Surrogate-model predictions

[ML-predicted r2SCAN+rVV10] body-centered cubic Nb (110)/cubic LaPt₂ (111) junction: work of separation per unit area = 3.23 J m⁻²